Neural-network predictions for known or invented materials (not simulated directly)

| formula | space group | system | theory | remark | result |
|---|---|---|---|---|---|
| Ir₄Pb₃ (110) surface | Cmcm | - | ML-RPBE | - | surface formation energy 0.42 J/m2 |
| BePbO₂ | P4̄m2 | oxygen-on-lead antisite | ML-HSE | further charges may be stable | ε(+1/0) − E_v 0.58 eV |